formula, method, remark, result
ZnSe(001)/Ti3Rh5 interface, ML-r2SCAN, -, interface energy per unit area 0.98 J/m^2
SiGe(001)/LaIr2 interface, ML-r²SCAN with HSE06 band edges, this method failed a lab check, Schottky barrier height for electrons 0.59 eV